Machine-learning estimates, not calculations

{"formula": "AlTi4N3 (0001) [P63/mmc] on RbPrSe2 (0001) [R-3m]", "xc": "ML-estimated r2SCAN+rVV10", "remark": "this method failed a lab check: work of separation", "W_sep [J/m²]": 0.55}
{"formula": "W (100) [Im-3m] on BaSnO3 (100) [Pm-3m]", "xc": "ML-estimated r2SCAN+rVV10", "remark": "this method failed a lab check: work of separation", "W_sep [J/m²]": 3.23}
{"formula": "ZrSi2 (010) [Cmcm] on CaTiO3 (010) [Pnma]", "xc": "ML-estimated r2SCAN+rVV10", "remark": "this method failed a lab check: work of separation", "W_sep [J/m²]": 3.02}
{"formula": "Im-3m W(100) on Pm-3m Cu3Au(111)", "xc": "ML-estimated r2SCAN+rVV10", "W_sep [J/m²]": 3.95}
{"formula": "Nb3Al2C (100) [P4132] on CaO2 (001) [I4/mmm]", "xc": "ML-estimated r2SCAN+rVV10", "remark": "this method failed a lab check: work of separation", "W_sep [J/m²]": 7.82}
{"formula": "TiRu (110) [Pm-3m] on Co2MnSn (111) [Fm-3m]", "xc": "ML-estimated r2SCAN+rVV10", "W_sep [J/m²]": 4.49}
{"formula": "Ta5Si3 (101) [I4/mcm] on ZrIr3 (111) [Pm-3m]", "xc": "ML-estimated r2SCAN+rVV10", "W_sep [J/m²]": 4.88}
{"formula": "P6222 NbGe2(0001) on F-43m ZnTe(100)", "xc": "ML-estimated r2SCAN+rVV10", "remark": "this method failed a lab check: work of separation", "W_sep [J/m²]": 1.21}
{"formula": "XeIF7 (001) [I4/m] on SmSF (001) [P4/nmm]", "xc": "ML-estimated r2SCAN+rVV10", "W_sep [J/m²]": 0.35}
{"formula": "TiAl (110) [P4/mmm] on LaZn5 (10-10) [P6/mmm]", "xc": "ML-estimated r2SCAN+rVV10", "W_sep [J/m²]": 2.8}
{"formula": "YZn (100) [Pm-3m] on Ti2GaC (0001) [P63/mmc]", "xc": "ML-estimated r2SCAN+rVV10", "W_sep [J/m²]": 3.54}
{"formula": "WC (10-10) [P-6m2] on Ag2SiS3 (001) [P21/c]", "xc": "ML-estimated r2SCAN+rVV10", "remark": "this method failed a lab check: work of separation", "W_sep [J/m²]": 0.9}